Compound  Space group  Theory  Result
Tc2FeGa3 (012)  Pmmm  ML-r2SCAN  electron work function 4.54 eV
Ni4Ta7VO24  P1  ML-HSE06  predicted Eg 3.27 eV